Machine-learning estimates, not calculations

At the estimated r2SCAN+rVV10 level, C(0001) [P6$_{3}$/mmc] grown on Mg$_{3}$Sb$_{2}$(0001) [P$\bar{3}$m1] (remark: this method failed a lab check: work of separation) shows a work of separation of 0.36 J/m².
At the estimated r2SCAN+rVV10 level, Fddd Sc2Te3(001) on Pm-3m SrZrO3(110) shows a work of separation of 1.42 J/m².
At the estimated r2SCAN+rVV10 level, TiB$_{2}$(10$\bar{1}$2) [P6/mmm] grown on MgSc$_{2}$S$_{4}$(110) [Fd$\bar{3}$m] (remark: this method failed a lab check: work of separation) shows a work of separation of 1.69 J/m².
At the estimated r2SCAN+rVV10 level, NaNO$_{3}$(10$\bar{1}$4) [R$\bar{3}$c] grown on InBO$_{3}$(10$\bar{1}$4) [R$\bar{3}$c] shows a work of separation of 0.81 J/m².
According to estimated r2SCAN+rVV10, CdS(110) [F$\bar{4}$3m] grown on TiNiSn(110) [F$\bar{4}$3m] has a work of separation of 2.1 J/m².
According to estimated r2SCAN+rVV10, Pm-3m FeNi3(111) on P63/mmc Cd(0001) has a work of separation of 2.4 J/m².
At the estimated r2SCAN+rVV10 level, BiAlO$_{3}$(11$\bar{2}$0) [R3c] grown on LaAlO$_{3}$(11$\bar{2}$0) [R$\bar{3}$c] shows a work of separation of 3.66 J/m².
According to estimated r2SCAN+rVV10, the interface between Pb(111) and Ta-terminated ε-Fe2N-type Ta$_{2}$N(10$\bar{1}$1) (remark: this method has passed no lab check, and failed one on pairs that react) has a work of separation of 2.68 J/m².